Machine-learning estimates, not calculations

Formula & Theory & Remark & Work of separation W$_{sep}$ [J/m2] \\
\hline
Cu(001) on TiO2(110) (rutile structure) & surrogate r2SCAN+rVV10 & this method failed a lab check: a work of adhesion's change between two substrates & 1.4 \\
YAg (111)/Pb (100) interface & surrogate r2SCAN+rVV10 & - & 1.78 \\
film of Al (111) on HfN (001) & surrogate r2SCAN+rVV10 & this method has passed no lab check, and failed one on pairs that react & 2.06 \\
RuO$_2$ (101)/BP (110) interface & surrogate r2SCAN+rVV10 & this method failed a lab check: work of separation & 3.19 \\
Im-3m W(100) on I4/mmm Pr2O2Te(101) & surrogate r2SCAN+rVV10 & this method failed a lab check: work of separation & 1.78 \\
Pm-3m HfIr3(111) on P-3m1 Sb2Te(0001) & surrogate r2SCAN+rVV10 & - & 2.13 \\
MoSi$_2$ (001)/LaCuOS (001) interface & surrogate r2SCAN+rVV10 & this method failed a lab check: work of separation & 2.04 \\
LaYO$_3$ (100)/SrF$_2$ (110) interface & surrogate r2SCAN+rVV10 & - & 0.98 \\
P63mc ZnO(0001)A on Pmc21 InGaN2(010) [wurtzite (10-10)] & surrogate r2SCAN+rVV10 & - & 2.45 \\
P63/mmc Sr(10-11) on Pm-3m SmRh(110) & surrogate r2SCAN+rVV10 & - & 1.57 \\
NbAs$_2$ (20-1)/TlI (010) interface & surrogate r2SCAN+rVV10 & this method failed a lab check: work of separation & 0.61 \\
R-3c Ni3C(10-14) on Pm-3n Mo3Ge(100) & surrogate r2SCAN+rVV10 & - & 4.81 \\
TiSi$_2$ (010) [Fddd]/NaH (100) interface & surrogate r2SCAN+rVV10 & this method failed a lab check: work of separation & 0.7 \\
P6/mmm LaZn5(10-10) on P63/mmc LaSeF(10-12) & surrogate r2SCAN+rVV10 & this method failed a lab check: work of separation & 1.68 \\
cubic TaN (100)/PaAs$_2$ (001) interface & surrogate r2SCAN+rVV10 & - & 1.63 \\
Ti$_2$AlN (0001)/cubic ZrO$_2$ (110) interface & surrogate r2SCAN+rVV10 & this method failed a lab check: work of separation & 2.78 \\
MoO$_3$ (100)/InN (10-10) interface & surrogate r2SCAN+rVV10 & - & 0.59 \\
Ti$_5$Al$_2$C$_3$ (0001)/Ca$_2$ZnN$_2$ (001) interface & surrogate r2SCAN+rVV10 & this method failed a lab check: work of separation & 3.59 \\
tetragonal YSi$_2$ (001)/BaPdS$_2$ (010) interface & surrogate r2SCAN+rVV10 & this method failed a lab check: work of separation & 0.59 \\
P-3m1 CaZn2P2(10-11) on Fm-3m Mg2Si(111) & surrogate r2SCAN+rVV10 & - & 0.93 \\
film of CuZn (110) on N-terminated MoN (11−20) & surrogate r2SCAN+rVV10 & this method has passed no lab check, and failed one on pairs that react & 1.26 \\
ZnSe (110)/CaZn$_2$P$_2$ (0001) interface & surrogate r2SCAN+rVV10 & - & 0.39 \\
Pm-3m ScAl3(111) on P-3m1 BaMg2Bi2(0001) & surrogate r2SCAN+rVV10 & this method failed a lab check: work of separation & 1.11 \\
trigonal Si$_3$N$_4$ (10-10)/NiF$_2$ (100) interface & surrogate r2SCAN+rVV10 & - & 2.4 \\
NiB (111)/Be (0001) interface & surrogate r2SCAN+rVV10 & - & 3.35 \\
AuBr (001)/AgBr (100) interface & surrogate r2SCAN+rVV10 & - & 0.36 \\
ZrSiS (001)/α-W (110) interface & surrogate r2SCAN+rVV10 & - & 2.18 \\
ThN (100)/Na$_3$As (0001) interface & surrogate r2SCAN+rVV10 & this method failed a lab check: work of separation & 0.61 \\
BiTi$_8$O$_7$ (010)/CaAg (111) interface & surrogate r2SCAN+rVV10 & - & 1.49 \\
film of Y (0001) on corundum-type In$_2$O$_3$ (01−12) & surrogate r2SCAN+rVV10 & this method failed a lab check: a work of adhesion's change between two substrates & 5.27 \\
PdCoO$_2$ (01-12)/Au (110) interface & surrogate r2SCAN+rVV10 & - & 1.58 \\
HfSe$_3$ (001)/orthorhombic BiVO$_4$ (010) interface & surrogate r2SCAN+rVV10 & - & 0.28 \\